Surrogate-model predictions

[estimated HSE06] monoclinic HfO2, defect pair of a Cu interstitial and Ti incorporated on the Hf sublattice: pair binding energy (energy cost of separating the pair) for EF at the CBM = -0.08 eV
[ML-predicted HSE06] wurtzite GaN, defect pair of a C interstitial and C incorporated on the Ga sublattice (remark: shallow levels aren't counted): triple donor level (3+/2+) above Ev = 1.04 eV
[ML-estimated HSE06] zinc-blende ZnSe (space group F-43m, No. 216), defect pair of a Cr interstitial and Ti incorporated on the Zn sublattice: pair binding energy (energy cost of separating the pair) for Ti_Zn[0] + Cr_i[0] ⇌ (Ti_Zn-Cr_i)[0] = 0.48 eV
[surrogate HSE06] monoclinic Ga2O3, defect pair of Nb incorporated on the Ga sublattice and In incorporated on the Ga sublattice: pair binding energy (energy cost of separating the pair) for In_Ga[0] + Nb_Ga[2+] ⇌ (In_Ga-Nb_Ga)[2+] = 0.05 eV
[surrogate HSE06] InGaZnO4 (space group P2/m, No. 10), defect pair of a F interstitial and W incorporated on the Ga sublattice, chemically ordered alloy (remark: shallow levels aren't counted): double donor level (2+/+) above Ev = 2.31 eV
[surrogate HSE06] quartz (SiO2) (space group P3221, No. 154), defect pair of Re incorporated on the Si sublattice and F incorporated on the O sublattice: pair binding energy (energy cost of separating the pair) for F_O[+] + Re_Si[0] ⇌ (F_O-Re_Si)[+] = 1.08 eV
[ML-estimated HSE06] cubic Y2O3 (space group Ia-3), Te on O's site next to a vacancy of Y: pair binding energy (energy cost of separating the pair) for Te_O[+] + V_Y[0] ⇌ (Te_O-V_Y)[+] = 5.82 eV
[ML-predicted HSE06] wurtzite AlN, defect pair of a N interstitial and As incorporated on the N sublattice (remark: shallow levels aren't counted): acceptor level (0/−) above Ev = 3 eV
[ML-predicted HSE06] c-Si, defect pair of an O interstitial and a Cl interstitial: pair binding energy (energy cost of separating the pair) for Cl_i[+] + O_i[0] ⇌ (Cl_i-O_i)[+] = 0.72 eV
[surrogate HSE06] hexagonal La2O3 (space group P-3m1), As on O's site next to interstitial O: pair binding energy (energy cost of separating the pair) for As_O[3+] + O_i[0] ⇌ (As_O-O_i)[3+] = 3.17 eV
[ML-predicted HSE06] alpha-Al2O3 (space group R-3c), interstitial C next to interstitial Fe (remark: shallow levels aren't counted): donor level (+/0) above Ev = 4.47 eV
[ML-estimated HSE06] molybdenite (MoS2) (space group P63/mmc, No. 194), defect pair of Na incorporated on the Mo sublattice and Ga incorporated on the Mo sublattice (remark: shallow levels aren't counted): triple acceptor level (2−/3−) above Ev = 0.87 eV
[estimated HSE06] sinoite (Si2N2O), defect pair of a Li interstitial and a C interstitial: pair binding energy (energy cost of separating the pair) for C_i[2−] + Li_i[+] ⇌ (C_i-Li_i)[−] = 3.16 eV
[ML-HSE06] β-Si3N4 (space group P63/m, No. 176), defect pair of a C interstitial and C incorporated on the Si sublattice: pair binding energy (energy cost of separating the pair) for C_Si[0] + C_i[2−] ⇌ (C_Si-C_i)[2−] = 3.15 eV
[estimated HSE06] monoclinic ZrO2, defect pair of a Na interstitial and C incorporated on the Zr sublattice: pair binding energy (energy cost of separating the pair) for C_Zr[2−] + Na_i[+] ⇌ (C_Zr-Na_i)[−] = 1.52 eV
[ML-estimated r²SCAN] tetragonal SnO, Pt diffusing interstitially, q = +2: migration barrier = 1.11 eV
[estimated HSE06] zinc-blende AlAs, defect pair of Re incorporated on the Al sublattice and Na incorporated on the Al sublattice: pair binding energy (energy cost of separating the pair) for EF at the VBM = 0.4 eV
[estimated HSE06] wurtzite ZnO (space group P63mc, No. 186), defect pair of La incorporated on the Zn sublattice and Hf incorporated on the Zn sublattice: pair binding energy (energy cost of separating the pair) for EF at the CBM = -0.55 eV
[ML-HSE06] h-BN (space group P63/mmc), vacancy of B next to interstitial Li: pair binding energy (energy cost of separating the pair) for neutral pair from neutral constituents = 6.2 eV
[ML-predicted HSE06] HfZrO4 (space group Pc), N on O's site next to Si on Zr's site, an ordered alloy: pair binding energy (energy cost of separating the pair) for N_O[4+] + Si_Zr[0] ⇌ (N_O-Si_Zr)[4+] = 2.55 eV
[estimated HSE06] rutile TiO2 (space group P42/mnm, No. 136), defect pair of a H interstitial and Sc incorporated on the Ti sublattice: pair binding energy (energy cost of separating the pair) for Sc_Ti[−] + H_i[+] ⇌ (Sc_Ti-H_i)[0] = 0.04 eV
[estimated HSE06] cubic In2O3, defect pair of a vacancy on the In sublattice and a vacancy on the In sublattice: pair binding energy (energy cost of separating the pair) for V_In[0] + V_In[0] ⇌ (V_In-V_In)[0] = 1.31 eV
[ML-estimated HSE06] rutile SnO2, defect pair of Ge incorporated on the Sn sublattice and Ag incorporated on the Sn sublattice (remark: shallow levels aren't counted): double acceptor level (−/2−) above Ev = 1.54 eV
[estimated r²SCAN] zinc-blende GaAs, O diffusing interstitially, q = -2: migration barrier = 1.79 eV